At the ML-r²SCAN+rVV10 level, P63/mmc Cr2AlC(0001) on P4/mmm MnPt(001), fit 3 (remark: this method failed a lab check) shows a work of interfacial separation of 5.01 J/m2.